ML estimates

Ca4HgO5 (space group C2/m), In at the Hg position by ML-DD-RSH-CAM (remark: further charges may be stable) -> donor ionization energy (0/+1) 0.48 eV
Ba2O(SO4) (space group I4/mcm), Cl on O's site by ML-r²SCAN with HSE06 band edges (remark: further charges may be stable) -> donor ionization energy (0/+1) 2.76 eV
AmFeCo2Te5O16 (space group P-31c), Cu interstitial by ML-DD-RSH-CAM (remark: further charges may be stable) -> donor ionization energy (0/+1) 1.19 eV
In3AlSb4 (space group I-42m), Sn on In's site by ML-HSE06 hybrid DFT (remark: further charges may be stable) -> donor ionization energy (0/+1) 0.00 eV
CZSiS (Cu2ZnSiS4) (space group I-42m), Al at the Zn position by ML-HSE06 hybrid DFT (remark: further charges may be stable) -> donor ionization energy (0/+1) 0.20 eV
Na2MgSiS4 (space group C2/c), H at the S position by ML-HSE06 hybrid DFT (remark: further charges may be stable) -> donor ionization energy (0/+1) 2.25 eV
Ca2MgO3 (space group P-3m1), N at the O position by ML-r²SCAN with HSE06 band edges (remark: further charges may be stable) -> donor ionization energy (0/+1) 4.53 eV
Be2Si2AsP3 (space group C2), Cr at the Si position by ML-r²SCAN with HSE06 band edges (remark: further charges may be stable) -> donor ionization energy (0/+1) 1.56 eV
Bi2Ge3O9 (space group P63/m), Rh on Bi's site by ML-DD-RSH-CAM (remark: further charges may be stable) -> donor ionization energy (0/+1) 4.11 eV
barium difluoride (BaF2) (space group Pnma), Hf at the Ba position by ML-r²SCAN with HSE06 band edges (remark: further charges may be stable) -> donor ionization energy (0/+1) 1.91 eV
LiC2O2 (space group C2/m), N at the O position by ML-r²SCAN with HSE06 band edges (remark: further charges may be stable) -> donor ionization energy (0/+1) 3.33 eV
AlGaAs2 (space group P-4m2), vacant As site by ML-r²SCAN+rVV10 with HSE06 band edges (remark: further charges may be stable) -> donor ionization energy (0/+1) 0.81 eV